{"formula": "tetragonal TiAg2Na2Te4", "sg": "I-42m, tetragonal", "xc": "ML-r2SCAN with spin–orbit coupling", "VB spin splitting [meV]": 20.8}
{"formula": "HgPt4Se8", "sg": "Imm2", "xc": "ML-r2SCAN meta-GGA", "magnetization M [μ_B/atom]": 0.00}